| Compound | Symmetry | Case | Functional | Remark | Result |
|---|---|---|---|---|---|
| Sr6Mg5In | Cmmm | - | ML-r2SCAN meta-GGA | - | Drude plasma frequency 3.52 eV |
| amorphous W23Ge31Sb25S21 (at.%) | - | - | ML-r2SCAN+rVV10 | a learned potential made the glass | elastic modulus 63 GPa |
| ScTi2Ni9 | R-3m | (02-21) surface | an ML model of the study of adsorption in HSE06+D4 (starting from r2SCAN's structures) | - | energy of adsorption of oxygen from D4-corrected HSE06 -1.83 eV |
| Sc3TaC3O | #160 | - | ML-HSE06 hybrid DFT | - | estimated bandgap energy 0.00 eV |